Machine-learned estimates follow: all values approximate what the named method would give, and none is a calculation or measurement. Some random noise has been added.

If ML-predicted r2SCAN is used for In occupying one Ge site in the interfacial region of NiAs/Ge(100) (remark: an idealized interface), the resulting minimum segregation energy (interface minus semiconductor interior, at the most favourable site) is about -0.9 eV.
The value we adopt for the ML-predicted HSE06 E<sub>b</sub> (> 0 is attractive) for neutral defects of a Ta interstitial defect paired with a Zr interstitial defect in C-type Y<sub>2</sub>O<sub>3</sub> is 0.9 eV.
The short answer is that the ML-predicted r2SCAN interfacial dopant segregation energy for a substitutional Ga atom at the junction of NiGa and SiGe(100) (remark: an idealized interface) is -0.29 eV.
For reference, the ML-predicted HSE06 binding energy (positive if they attract) (between neutral defects) for the Br_O–In_Hf pair in monoclinic hafnium dioxide is 5.2 eV.
For one Nb atom in an interstitial position at the WC (WC type)/Si(111) interface (remark: an idealized interface), the dopant segregation energy (best interface site relative to the semiconductor interior, negative if the interface is preferred) at the ML-predicted r2SCAN level of theory is about -2.3 eV.
We report the ML-predicted r2SCAN relaxed work of separation for Mg(0001) in contact with Hf-ended orthorhombic perovskite-structured SrHfO3(101) across an interface containing 1/3 ML of C (remark: not checked against measurements) as 1.09 J m⁻².
Applied to Cd(0001) on Al-ended aluminium diboride-structured AlB2(0001) with 7.4e14 S atoms per square centimetre between them (remark: this method has passed no lab check, and failed one on pairs that react), ML-predicted r²SCAN+rVV10 gives the relaxed film-substrate work of separation as about 0.5 J m⁻².
Applied to the C interstitial trapped by a vacancy whose nearest neighbours include two Al in diamond-cubic Ge, ML-predicted HSE06 gives the sequential binding energy (energy with which the preformed neutral cluster holds one further neutral interstitial) as 5.5 eV.
